Machine-learning estimates (not simulated directly)

ML-r2SCAN with HSE06 band edges run on Hf3ZrO8 in P-1, Al on Hf's site, in the growth that favours it most (remark: further charges may be stable) finished: defect formation energy E^f for a mid-gap Fermi level = 1.14 eV